{"formula": "yttrium fluorosulfide", "sg": "P4/nmm, No. 129", "xc": "ML-DFT (r2SCAN)", "mdh* [m_0]": 2.0}
{"formula": "Hg₅Sn₅Na₁₀S₁₂O₈", "sg": "P2₁, No. 4", "xc": "ML-r2SCAN+rVV10", "mdh* [m_0]": 4}